Machine-learning estimates, not calculations

Pm-3m TmIn3(110) on P4/mbm Mo3B2(100) was studied in surrogate r²SCAN+rVV10, where its work of separation equals 3.17 J/m². a hexagonal CrSb(0001)/α-MoGe2(001) junction was studied in surrogate r²SCAN+rVV10, where its work of separation equals 2.53 J/m². a L12 ScRh3(110)/tetragonal ZnF2(100) junction was studied in surrogate r²SCAN+rVV10 (remark: this method failed a lab check: work of separation), where its work of separation equals 1.73 J/m². the Pt(111)/TiO2(100) (rutile structure) interface was studied in surrogate r²SCAN+rVV10 (remark: this method failed a lab check: a work of adhesion's change between two substrates), where its work of separation equals 0.7 J/m². a hexagonal C(0001)/ferroelectric orthorhombic ZrO2(100) junction was studied in surrogate r²SCAN+rVV10 (remark: this method failed a lab check: work of separation), where its work of separation equals 0.36 J/m². a L12 HfIr3(111)/NiAs-type RhTe(10-10) junction was studied in surrogate r²SCAN+rVV10, where its work of separation equals 2.72 J/m². a cubic Nb3Pt(110)/rhombohedral ZnPtF6(01-12) junction was studied in surrogate r²SCAN+rVV10 (remark: this method failed a lab check: work of separation), where its work of separation equals 4.6 J/m². the Pd(111)/TiSi(001) (FeB type) interface was studied in surrogate r²SCAN+rVV10 (remark: this method has passed no lab check, and failed one on pairs that react), where its work of separation equals 4.19 J/m². Within surrogate r²SCAN+rVV10, a cubic YH2(111)/rhombohedral Ga3PO7(11-20) junction (remark: this method failed a lab check: work of separation) is found to have a work of separation of 2.57 J/m². a tetragonal Ta2B(001)/tetragonal CuAl2(110) junction was studied in surrogate r²SCAN+rVV10, where its work of separation equals 3.62 J/m². the Zr(0001)/SrF2(110) (fluorite type) interface was studied in surrogate r²SCAN+rVV10 (remark: this method failed a lab check: a work of adhesion's change between two substrates), where its work of separation equals 0.89 J/m². Within surrogate r²SCAN+rVV10, a body-centered tetragonal In(001)/L10 NbIr(101) junction is found to have a work of separation of 2.42 J/m². R-3m Ti8C5(01-12) on I41md TaP(001) was studied in surrogate r²SCAN+rVV10, where its work of separation equals 3.75 J/m². Within surrogate r²SCAN+rVV10, an orthorhombic TiGe2(010)/monoclinic ZrS3(001) junction (remark: this method failed a lab check: work of separation) is found to have a work of separation of 0.42 J/m². a fcc Rh(111)/hexagonal Ni3N(11-21) junction was studied in surrogate r²SCAN+rVV10, where its work of separation equals 4.35 J/m². a CrB-type NiB(110)/kesterite Cu2ZnGeTe4(100) junction was studied in surrogate r²SCAN+rVV10 (remark: this method failed a lab check: work of separation), where its work of separation equals 1.37 J/m². a hexagonal NbN(10-10)/delafossite PtCoO2(01-12) junction was studied in surrogate r²SCAN+rVV10, where its work of separation equals 2.62 J/m². an orthorhombic YGe(010)/rhombohedral RbDyS2(11-20) junction was studied in surrogate r²SCAN+rVV10 (remark: this method failed a lab check: work of separation), where its work of separation equals 1.15 J/m². an α-Ti3SiC2(0001)/pyrite-type PdSb2(100) junction was studied in surrogate r²SCAN+rVV10, where its work of separation equals 3.04 J/m². the Be(0001)/KCl(110) (rock salt type) interface was studied in surrogate r²SCAN+rVV10 (remark: this method failed a lab check: a work of adhesion's change between two substrates), where its work of separation equals 0.37 J/m². P4/nmm LaOCl(001) on Pnma CuSbS2(001) was studied in surrogate r²SCAN+rVV10, where its work of separation equals 0.22 J/m². a hexagonal WS2(0001)/cubic K2Se(111) junction was studied in surrogate r²SCAN+rVV10, where its work of separation equals 0.25 J/m². the Ag(111)/SiC(11−20) (4H structure) interface was studied in surrogate r²SCAN+rVV10 (remark: this method failed its lab check), where its work of separation equals 1.9 J/m². a cubic Ca(100)/cubic TiPtGe(100) junction was studied in surrogate r²SCAN+rVV10 (remark: this method failed a lab check: work of separation), where its work of separation equals 2.24 J/m². a L12 CuAu3(100)/MAX-phase V2GaC(0001) junction was studied in surrogate r²SCAN+rVV10, where its work of separation equals 4.19 J/m². a CsCl-type HoHg(111)/cubic YB6(111) junction was studied in surrogate r²SCAN+rVV10, where its work of separation equals 2.05 J/m². Within surrogate r²SCAN+rVV10, I4/mmm In(001) on Pm-3m NbO(100) is found to have a work of separation of 2.36 J/m². Within surrogate r²SCAN+rVV10, the Tl(0001)/IrO2(100) (rutile type) interface (remark: this method has passed no lab check, and failed one on pairs that react) is found to have a work of separation of 1.61 J/m². Within surrogate r²SCAN+rVV10, Pm-3n Mo3Si(111) on Fd-3m Ge(111) (remark: this method failed a lab check: work of separation) is found to have a work of separation of 3.41 J/m². a rhombohedral RbTmS2(0001)/monoclinic Y2Si2O7(110) junction was studied in surrogate r²SCAN+rVV10, where its work of separation equals 0.26 J/m². P-6m2 NbN(10-10) on P6/mmm BaAg5(10-10) was studied in surrogate r²SCAN+rVV10, where its work of separation equals 1.83 J/m². a cubic Mo3Si(100)/rock-salt HoS(100) junction was studied in surrogate r²SCAN+rVV10, where its work of separation equals 2.07 J/m².